# Learned estimates of DFT results for real and hypothetical materials

crystalline Hf₃ZrN₄/a-HfO₂, interfacial oxygen 2 nm⁻² by ML-r2SCAN (remark: a learned potential made the glass; this method failed a lab check) → eWF 3.62 eV
largely disordered Sb3Zn on amorphous Al2O3 with 4.5 O/nm² between them by ML-r2SCAN (remark: a learned potential made the glass; this method failed a lab check) → eWF 4.95 eV
crystalline Al3Co on amorphous Al2O3 by ML-r2SCAN (remark: a learned potential made the glass; this method failed a lab check) → eWF 3.66 eV
Mo₃Lu/a-SiO₂ by ML-r2SCAN (remark: a learned potential made the glass; this method failed a lab check) → eWF 3.54 eV
crystalline NbTiN₂/a-Al₂O₃, interfacial oxygen 4.5 nm⁻² by ML-r2SCAN (remark: a learned potential made the glass; this method failed a lab check) → eWF 5.30 eV
Tl₃Hf/a-HfO₂, interfacial oxygen 2 nm⁻² by ML-r2SCAN (remark: a learned potential made the glass; this method failed a lab check) → eWF 3.79 eV
Hf3Ir on amorphous SiO2 by ML-r2SCAN (remark: a learned potential made the glass; this method failed a lab check) → eWF 3.64 eV
crystalline Ru3Rh on amorphous Al2O3 with 4.5 O/nm² between them by ML-r2SCAN (remark: a learned potential made the glass; this method failed a lab check) → eWF 5.63 eV
crystalline W₃MoN₄/a-SiO₂ by ML-r2SCAN (remark: a learned potential made the glass; this method failed a lab check) → eWF 4.98 eV
largely disordered AlBa/a-Al₂O₃ by ML-r2SCAN (remark: a learned potential made the glass; this method failed a lab check) → eWF 3.14 eV
RuSc/a-HfO₂, interfacial oxygen 7 nm⁻² by ML-r2SCAN (remark: a learned potential made the glass; this method failed a lab check) → eWF 3.79 eV
crystalline Lu3W on amorphous Al2O3 with 7 O/nm² between them by ML-r2SCAN (remark: a learned potential made the glass; this method failed a lab check) → eWF 3.11 eV